Estimates, from a fitted model

For each compound: ML-estimated bulk modulus K [GPa]; ML-estimated atomic volume [Å³]
Pd$_{3}$Sb$_{6.61}$Te$_{0.39}$: 91 23
Sr$_{3}$Zr$_{3}$Re$_{4}$O$_{23}$: 64 14.9
As$_{0.91}$S$_{1.5}$Se$_{0.5}$ (space group Pa$\bar{3}$): 12.5 25
Y$_{2}$TiZn$_{2}$: 66 22
Cs$_{2}$O$_{3}$Te: 19.9 26
HLiMoO$_{4}$: 33.0 12.8
Mg$_{0.9}$Ho$_{0.1}$: 39.4 24
MgHSe$_{2}$: 22.9 21
NiHO$_{2}$ (space group C2/m): 102 8.3
Sm$_{2}$Hf$_{2}$O$_{7}$: 175 13.5
Ti$_{2}$OsC: 234 12.8
TbSiPt$_{3}$ (space group P4mm): 163 17.1
GaCu: 106 14.1
NdO$_{2}$ (neodymium dioxide): 156 13.9
BrEr3Te: 50 28
Ba$_{0.8}$Nd$_{0.2}$Fe$_{2}$As$_{2}$: 72 20
MnTi$_{9}$Si$_{4}$C$_{6}$: 176 12.2
SeAg$_{4}$O$_{4}$: 46.7 15.1
Ga$_{0.4}$Si$_{0.6}$: 78 18.7
Mo3Sb6.07Te0.93: 112 22
Mn$_{2.43}$Fe$_{0.47}$Ca$_{0.12}$Al$_{1.881}$Ga$_{0.099}$Si$_{3}$O$_{12}$: 178 9.8
Ba$_{3}$Co$_{2}$O$_{6}$: 104 15.6
Si$_{3}$SnO$_{7}$: 49.9 13.6
CoPdSe2: 103 17.2
SiIrRu: 268 13.3
AlSe (aluminium monoselenide) (space group Fm$\bar{3}$m): 60 20
Ga0.0802Al0.9218Fe0.003HO2: 139 7.6
Eu$_{6}$HfO$_{11}$: 152 14.3
Si$_{0.15}$Ge$_{0.85}$Te (space group R3m): 36.1 27
LaHS$_{2}$: 49.7 21
TiPbO$_{4}$ (space group I4$_{1}$/amd): 167 12.5
Sr$_{0.01}$Ba$_{0.99}$P$_{2}$: 38.9 27